Output of a DFT surrogate for possibly hypothetical materials:

Calculations on the (011) surface plane of strontium zirconium fluoride Sr5Zr3F22 in No. 18 (from the bulk band edges) with ML-DFT-r2SCAN yield an ionization energy of 8.88 eV.
With ML-DFT-r2SCAN, we obtain for Ga2Y5Sr4SbO23 in No. 2 a shear modulus of 51 GPa.
With ML-r2SCAN+U and HSE06, we obtain for GaMnAlO5 in Pbam a static dielectric constant of 11.9.
With ML-DFT-r2SCAN, we obtain for amorphous SiO2/HfO2 with an oxide layer of 50% C and 50% P (remark: a learned potential made the glass; this method failed a lab check; the HfO2 is largely crystalline) a threshold shift of -0.577 V.